Read every value below as a machine-learned estimate of what the stated method would give, not as a calculation or measurement. Some random noise has been added.

Using ML-predicted HSE06, we find that the defect-defect binding energy for the 1NN complex of interstitial Pt with a single Co atom replacing Ge in germanium (remark: all defects neutral) is 1.5 eV.
Turning to the nearest-neighbour pair of a single Ga atom replacing Ge and C substituting for Ge in germanium, the ML-predicted HSE06 complex binding energy (sum of the two neutral formation energies minus that of the neutral pair) amounts to 0.60 eV.
For H substituting for Mo and a vacant Te site side by side in monolayer MoTe2, we find the ML-predicted HSE06 defect-pair binding energy (all species neutral, positive for attraction) to be about 1.41 eV.
Evaluating the dopant segregation energy for a single Bi atom replacing Si at the Si(001) face beneath a layer of TiGa3 (remark: an idealized interface) with ML-predicted r2SCAN gives -1.14 eV.
The ML-predicted r2SCAN interface segregation energy for the Zn/Si(111) interface with the Li_i defect (remark: an idealized interface) is -0.8 eV.
The table lists the ML-predicted HSE06 complex binding energy (sum of the two neutral formation energies minus that of the neutral pair) for Si with substitutional Co on the Si site sitting right next to Nb on a host lattice site as 2.3 eV.
Based on ML-predicted HSE06, the defect-pair binding energy (all species neutral, positive for attraction) for the first-neighbour pair formed by a single F interstitial and S occupying one O site in crystalline InGaZnO4, with Ga and Zn ordered in rows is estimated at about -0.2 eV.
